{"formula": "intermetallic Ti6InBi", "sg": "Amm2, No. 38", "xc": "ML-DFT-r2SCAN", "DOS(EF) [per eV per atom]": 0.62}
{"formula": "YMgGaGe2 (yttrium magnesium gallium germanide)", "sg": "P3m1, No. 156", "xc": "ML-DFT-r2SCAN", "Poisson ratio (ν)": 0.224}
{"formula": "Ti2Co2SnSe (titanium cobalt tin selenide)", "sg": "P-4m2, No. 115", "xc": "ML-DFT-r2SCAN", "isochoric specific heat capacity (298 K) [kJ/(kg K)]": 0.333}
{"formula": "intermetallic RhV", "sg": "Cmcm, No. 63", "xc": "ML-DFT-r2SCAN", "absorption cross section per unit volume of a small sphere in water from 400 to 700 nm [μm²/μm³]": 7.17}
{"formula": "Dy2 Fe1 O7 Sb1", "sg": "Imma, No. 74", "xc": "ML-r²SCAN+U", "vibrational contribution to the free energy at 50 K [meV/atom]": 64.3}
{"formula": "Y4NS3", "sg": "Cmmm", "xc": "ML-DFT-r2SCAN", "smallest principal value of unscreened ħω_p [eV]": 3.32}
{"formula": "CsAu2P2 (cesium gold phosphide)", "sg": "C2/c, No. 15", "xc": "ML-DFT-r2SCAN", "elastic stiffness constant C13 [GPa]": 25}
{"formula": "V5Au4Al2", "sg": "C2/m", "xc": "ML-DFT-r2SCAN", "unscreened plasma energy of the conduction electrons [eV]": 2.76}
{"formula": "Al1 Ba1 Ga1 O6 Si1", "sg": "C2/c, No. 15", "xc": "ML-r²SCAN+rVV10 shifted to the HSE06 gap", "photon energy at which the direct absorption coefficient reaches 10 μm⁻¹ [eV]": 6.97}
{"formula": "LaHf4Ge4Pd7Ru", "sg": "R-3m", "xc": "ML-DFT-r2SCAN", "remark": "probably metallic, and in good metals electrons carry most of the heat", "κph,min [W/(m K)]": 0.698}
{"formula": "Ba2FeNi3As4 (barium iron nickel arsenide)", "sg": "P-4m2, No. 115", "xc": "ML-DFT-r2SCAN", "highest spin moment in any atom-centred sphere [μ_B]": 3.09}
{"formula": "LaMg4Co", "sg": "Pmma", "xc": "ML-DFT-r2SCAN", "solar absorptivity of the opaque material [%]": 36.1}
{"formula": "Zr3Si2 in contact with 3C-SiC(100)", "xc": "ML-r²SCAN with HSE06 band edges", "remark": "this method failed a lab check", "ΦBp [eV]": 1.85}
{"formula": "Pnnm OsAs2(101) on Pmc21 ScAlN2(010) [wurtzite (10-10)]", "xc": "ML-r²SCAN+rVV10 with HSE06 band edges", "conduction band lineup (OsAs2 measured from ScAlN2) [eV]": -1.18}
{"formula": "Na2TlGa3I12", "sg": "R-3m", "xc": "ML-r²SCAN + spin-orbit coupling", "valence-band spin splitting [meV]": 0.00}
{"formula": "BiS2(10-1)/MgO(100) heterojunction", "xc": "ML-r²SCAN+rVV10 with HSE06 band edges", "conduction band lineup (BiS2 measured from MgO) [eV]": -4.05}